Within ML-r²SCAN, amorphous Mo78Ti9Si13 (remark: a learned potential made the glass) is found to have a mean coordination of 13.
a-Ge50Te26Se24 was studied in ML-r²SCAN+rVV10 (remark: a learned potential made the glass), where its mean coordination equals 3.